Q: What does ML-r2SCAN give for CoPtGe2 (Pmc21)?
A: The bulk modulus is 159 GPa.

Task: estimate the ML-r2SCAN+rVV10 with HSE06 band edges result for single-layer BiOI on a Sn(100) electrode (remark: this method failed a lab check).
Answer: electron barrier -0.34 eV

Q: What does ML-r2SCAN+U give for CsAs(YO4)2 (Pmn21, No. 31)?
A: The hole mass is 6.8 m_e.

Q: What does ML-r2SCAN give for antiperovskite Co3GaN(100) surface?
A: The surface energy is 1.48 J/m².

Task: estimate the ML-r2SCAN+rVV10 result for amorphous Ge51W19Te30 (remark: a learned potential made the glass).
Answer: formation energy 0.12 eV/atom

Task: estimate the ML-r2SCAN result for Ti4Ir3(001) surface (I4/mmm, No. 139).
Answer: surface energy 2.05 J/m²

Task: estimate the ML-r2SCAN result for InTi5N4 (P63/mmc, No. 194).
Answer: resistivity at 300 K 68 μΩ cm

Task: estimate the ML-r2SCAN result for CsCrP2Se3S4 (C2, No. 5).
Answer: energy of formation -0.67 eV per atom

Task: estimate the ML-r2SCAN+rVV10 result for a neutral Se vacancy in Fr2Ag2ZrSe4 (C222) (Se-rich).
Answer: defect formation energy 3.33 eV

Task: estimate the ML-r2SCAN+rVV10 result for amorphous Ge31Si25Te44 (remark: a learned potential made the glass).
Answer: density 4.76 g/cm³

Q: What does an ML model of a dielectric-dependent hybrid + SOC give for the junction between KTaO3 and SrSnO3 on SrSnO3(001) (remark: this method failed a lab check)?
A: The hole barrier from the first layer into the second is 0.53 eV.

Task: estimate the ML-r2SCAN result for SrC(11-1) surface (C2/m, No. 12).
Answer: adsorption energy of F by r2SCAN -2.96 eV

Q: What does ML-r2SCAN give for Zr3Ir deposited on 4H-SiC(0001)?
A: The interface energy is 0.67 J/m².

Q: What does ML-r2SCAN+rVV10 with HSE06 band edges give for Ni(001) on a Ta3N5(011) substrate?
A: The electron barrier is 0.31 eV.

Q: What does ML-r2SCAN+rVV10 give for Zr5N2(510) surface (C2/c, No. 15)?
A: The work function is 3.78 eV.

Q: What does ML-r2SCAN give for ScInTeS (Pm)?
A: The bulk modulus is 28.8 GPa.

Q: What does ML-r2SCAN give for Mg9Sc2Ti4(112) surface (I4/mmm, No. 139)?
A: The adsorption energy of H by r2SCAN is -0.95 eV.

Q: What does ML-r2SCAN give for ScCd12 (I4/mmm, No. 139)?
A: The resistivity at 300 K is 15.6 μΩ cm.

Task: estimate the ML-r2SCAN+rVV10 with HSE06 band edges result for single-layer PtSe2 on a Pd(110) electrode (remark: this method failed a lab check).
Answer: electron barrier 1.10 eV

Q: What does an ML model of a dielectric-dependent hybrid + SOC give for the junction between NaxAg1−xNbO3 (x = 0.5) and Ba0.5Ca0.5Sn0.75Ti0.25O3 on SrTiO3(001) (remark: this method failed a lab check)?
A: The hole barrier from the first layer into the second is 1.24 eV.

Task: estimate the ML-r2SCAN result for ScTi3V4Ge4N4 (P-3m1, No. 164).
Answer: predicted band gap 0.00 eV

Q: What does ML-r2SCAN+U+rVV10 give for the (100) surface of FeAl5B3As8O32(AsO4) (C2)?
A: The ionization potential is 7.96 eV.

Task: estimate the ML-r2SCAN+rVV10 result for Fr2LiTaS4 (Fddd, No. 70).
Answer: energy of formation -1.48 eV per atom

Q: What does ML-r2SCAN with HSE06 band edges give for RhSn2 deposited on AlGaSb2(110) (remark: this method failed a lab check)?
A: The electron barrier is 0.47 eV.